Formula & Space group & System & Functional & Remark & Result \\
\hline
CaTi4As6O24 & R-3 & (10-14) facet, from the bulk band edges & ML-HSE06 & - & VBM depth below vacuum 9.0 eV \\
LaSe(100)/Cu2WS4(001) interface & - & - & ML-r²SCAN+rVV10 & this method failed a lab check & ideal work of separation (W_sep) 0.9 J m-2 \\
CaGdTiVSe7 & P-1 & - & ML-r²SCAN & - & bulk elastic modulus 34 GPa \\
P2TeSe6 & R3 & 300 K & ML-r²SCAN+rVV10 & - & isotopically pure lattice thermal conductivity 1.1 W/(m K) \\
CdInAsS & R3m & Mo on As's site & ML-HSE06 & further charges may be stable & trap level Et − Ev (0/−1) 0.9 eV \\
Ti4O5(101)/Cu2SiSe3(010) interface & - & - & ML-r²SCAN+rVV10 with HSE06 band edges & this method failed a lab check & φBn 0.6 eV \\
amorphous Co90Si10 oxide & - & - & ML-r²SCAN with HSE06's shift & a learned potential made the glass; this method failed a lab check & predicted Tauc gap 3.7 eV \\
Ga2SeS2 & I41md & (110) facet, from the bulk band edges & ML-r²SCAN+rVV10 & - & VBM depth below vacuum 6.1 eV \\
interface of GaAs with Al0.625Ga0.375As0.625P0.375, pseudomorphic on AlAs(001) & - & - & ML-HSE06 + spin-orbit coupling & this method failed a lab check & CBO (Al0.625Ga0.375As0.625P0.375 − GaAs) 0.1 eV \\
YPtMnO6 & P-1 & at 300 K & ML-r²SCAN & - & isotopically pure lattice thermal conductivity 8 W/(m K) \\
amorphous Si68Al18B14 oxynitride with 38% N & - & - & ML-r²SCAN+rVV10 & a learned potential made the glass & mass density ρm 2.6 g/cm3 \\
Y2Mo3O12 & C2/c & - & ML-r²SCAN+U & - & G 36 GPa \\
Pt11Zn10MgHf2Ba & Imm2 & (100) facet & ML-r²SCAN+rVV10 & - & surface energy per unit area 1.5 J m-2 \\
Ba2ScUO6 & Fm-3m & - & ML-r²SCAN+U & - & CBM effective mass 2.7 m0 \\
Hg9Cd11Te16S4 & I-4 & - & ML-G0W0 with spin-orbit coupling & - & predicted E_gap 0.7 eV \\
non-crystalline GeSiTe (atomic ratio Ge:Si:Te = 45:11:44) & - & - & ML-r²SCAN with HSE06's shift & a learned potential made the glass; this method failed a lab check & predicted Tauc gap 0.5 eV \\
Be2TeSe & I-42d & interstitial H & an ML model of the study of a defect (r²SCAN, against HSE06's band edges) & further charges may be stable & formation energy of the defect with the Fermi level at mid-gap, under growth conditions that favour it 2.1 eV \\
HgMg2O3 & P-1 & (1-10) facet, from the bulk band edges & ML-r²SCAN & - & VBM depth below vacuum 5.5 eV \\
ZrNF & P21/c & (110) surface, from the bulk band edges & ML-HSE06 & - & VBM depth below vacuum 5.6 eV \\
non-crystalline ZrTaB (atomic ratio Zr:Ta:B = 30:19:51) & - & - & ML-r²SCAN & a learned potential made the glass; the modulus is about 15% above a fully relaxed glass's & elastic modulus (E) 210 GPa \\
vanadia (V2O5) & C2/m & Os substitutional on vanadium (Os_V) & an ML model of the study of a defect (r²SCAN+rVV10, against HSE06's band edges) & further charges may be stable & formation energy of the defect with the Fermi level at mid-gap, under growth conditions that favour it 0.8 eV \\
non-crystalline Sn–In–Te–O (19.2 at.% Sn, 13.1 at.% In, 3.2 at.% Te and 64.5 at.% O) & - & - & ML-r²SCAN & a learned potential made the glass & static dielectric constant ε0 15 \\
non-crystalline Ga–Al–Sc–O–N (36.5 at.% Ga, 4.8 at.% Al, 2.6 at.% Sc, 35.8 at.% O and 20.1 at.% N) & - & - & ML-r²SCAN & a learned potential made the glass & ΔEf -1.8 eV atom⁻¹ \\
MnBaTl2O6 & P-42m & - & ML-r²SCAN & - & effective hole mass 2.6 m0 \\
TaB3Os3W2 & P1 & - & ML-r²SCAN & - & formation energy from the elements -0.3 eV atom⁻¹ \\
non-crystalline Y–Hf–O (21.8 at.% Y, 15.2 at.% Hf and 63 at.% O) & - & - & ML-r²SCAN+rVV10 & a learned potential made the glass & elastic modulus (E) 126 GPa \\
non-crystalline Te–Al–Pb–La–O (18.4 at.% Te, 9.4 at.% Al, 5.6 at.% Pb, 4.1 at.% La and 62.5 at.% O) & - & - & ML-r²SCAN+rVV10 & a learned potential made the glass & mass density ρm 5.6 g/cm3 \\
amorphous Sr73Ge27 oxide & - & - & ML-r²SCAN with HSE06's shift & a learned potential made the glass; this method failed a lab check & predicted Tauc gap 4.3 eV \\
Ru2FeNbC & P4/mmm & - & ML-HSE06 & - & predicted E_gap 0.0 eV \\
amorphous Si88Co12 oxynitride with 42% N & - & - & ML-r²SCAN with HSE06's shift & a learned potential made the glass; this method failed a lab check & predicted Tauc gap 4.2 eV \\
AgYLaNaSe4O12 & Pna21 & - & ML-r²SCAN & - & clamped-ion dielectric permittivity ε(∞) 3.5 \\
UNiBa2O6 & P21/c & (001) facet, from the bulk band edges & ML-r²SCAN+U & - & VBM depth below vacuum 3.8 eV \\